Approximate values from a learned model for real and hypothetical materials (not first-principles results).

With ML-r2SCAN, we obtain for SrGa12O19 (R-3m) (at 300 K) an isotopically pure lattice thermal conductivity of 2.70 W m-1 K-1.
With ML-r2SCAN, we obtain for KGeTaO5 (P21/c) a Tr(κL)/3 of the isotopically pure material at 300 K (BTE, r2SCAN functional) of 2.75 W m-1 K-1.
With ML-r2SCAN+rVV10, we obtain for In7AlP8 (F-43m) (at 300 K) an isotopically pure lattice thermal conductivity of 37 W m-1 K-1.
Calculations on HgB4As4S (I-4) with ML-r2SCAN+rVV10 yield a Tr(κL)/3 of the isotopically pure material at 300 K (BTE, r2SCAN functional) of 8.7 W m-1 K-1.